- Eu4GdO(BO3)3 in Cm, neutral O vacancy, O-rich: ML-r²SCAN E<sub>f</sub> 6.21 eV
- Sr4Ca2GaSn in I41/amd, neutral Ca vacancy, Ca-rich: ML-r²SCAN E<sub>f</sub> 0.79 eV
- Ca<sub>3</sub>O<sub>16</sub>Pb<sub>9</sub>Sb<sub>2</sub> in #42, neutral O-site vacancy, O-rich: ML-r²SCAN E<sub>f</sub> 2.80 eV
- Cd<sub>6</sub>Co<sub>25</sub>S<sub>27</sub> in #115, neutral S-site vacancy, S-rich: ML-r²SCAN E<sub>f</sub> 3.24 eV
- HO<sub>3</sub>P in #2, neutral O-site vacancy, O-rich: ML-r²SCAN E<sub>f</sub> 3.48 eV
- AlP<sub>2</sub>Ta<sub>5</sub> in #140, neutral P-site vacancy, P-rich: ML-GGA-PBEsol E<sub>f</sub> 3.46 eV
- HfMg<sub>2</sub>N<sub>4</sub>Ti in #166, neutral N-site vacancy, N-rich: ML-r²SCAN E<sub>f</sub> 3.01 eV
- AcBi<sub>3</sub>In<sub>4</sub>O<sub>12</sub> in #1, neutral O-site vacancy, O-rich: ML-r²SCAN E<sub>f</sub> 3.94 eV